| Formula | Space group | System | Functional | Remark | Result |
|---|---|---|---|---|---|
| Ga₄O₃(AsO₄)₂ | #2 | temperature: 300 | ML-r2SCAN+D4 | - | mean lattice thermal conductivity with one isotope of each element at 300 K by the Boltzmann equation in r2SCAN 3.12 W/(m K) |
| Ni2Ge | P21/m | - | ML-HSE06 | - | predicted band gap 0.00 eV |
| Rb₃Li₄NbN₆O₂₁ | #2 | - | ML-r²SCAN | - | bulk modulus 20.2 GPa |
| Cr₄IrAs₄ | #71 | - | ML-r²SCAN | - | predicted band gap 0.00 eV |
| Ta2Ti3Ge3 | P63/mcm | (11-22) surface | ML-r²SCAN | - | surface energy 2.03 J/m2 |
| InGe₃Te | #156 | - | ML-r2SCAN+rVV10 | - | bulk modulus 38.2 GPa |
| Ni(NO3)2 | P-3 | - | ML-HSE06 | - | predicted band gap 4.55 eV |
| a-Ag₄₂Se₅₈ | - | - | ML-r²SCAN | a learned potential made the glass | static dielectric constant 21.5 |
| amorphous La40S40Al13Ti7 oxynitride with 31% N | - | - | ML-HSE06 | a learned potential made the glass | predicted gap with tail states 3.62 eV |
| Nb₆Al₁₅Zn₉Ga₁₀ | #143 | - | ML-r²SCAN | - | predicted band gap 0.00 eV |
| PbSm₂ZrO₇ | #40 | neutral O-site vacancy (V_O), O-rich limit | ML-r²SCAN | - | defect formation energy 1.97 eV |
| two-layer GeH | - | - | ML-r2SCAN+rVV10 | this method failed a lab check | work of separation 0.219 J/m² |